{"compound": "GeV2Ga9", "space_group": "P4/mmm, tetragonal", "method": "ML-r2SCAN", "Debye characteristic temperature [K]": 358}
{"compound": "K3Si(NO3)F6", "space_group": "P6_3/mmc, hexagonal", "method": "ML-r2SCAN", "Debye characteristic temperature [K]": 305}